To the reader: each result here is what a machine-learned model estimates the named functional would give, not a calculation or measurement. Some random noise has been added.

For a system consisting of ZrNi3 on Ge(100) with interstitial tantalum at the interface (remark: an idealized interface), the surrogate r2SCAN meta-GGA best-site segregation energy (interface minus semiconductor interior) is -2.9 eV.
Estimated interface segregation energy (lowest-energy interface site minus semiconductor bulk site) for the fluorine interstitial at the interface that Si(100) forms with CuS2 (remark: an idealized interface) (surrogate r2SCAN meta-GGA): about -1.3 eV.
Surrogate r2SCAN meta-GGA dopant segregation energy (positive if the dopant prefers the semiconductor interior to every interface site) for magnesium occupying one Si site at the junction of Ti3Pt5 and Si(110) (remark: an idealized interface): -3.5 eV.
The predicted best-site segregation energy (interface minus semiconductor interior) for the niobium interstitial at the junction of NbH2 (relaxed from COD 9009022) and Si(110) (remark: an idealized interface), using surrogate r2SCAN meta-GGA, is about -2.5 eV.
The surrogate r2SCAN meta-GGA data give the segregation energy (dopant energy at the best interface site minus that inside the semiconductor) for interstitial molybdenum at the SiGe3(001) face beneath a layer of SiO2 (remark: an idealized interface; a learned potential made the glass) as -0.9 eV.
With surrogate r2SCAN meta-GGA, the segregation energy (dopant energy at the best interface site minus that inside the semiconductor) for the hafnium interstitial at the plane of contact between Y0.6B0.4O1.5 and Si(100) (remark: an idealized interface; a learned potential made the glass) is -1.44 eV.
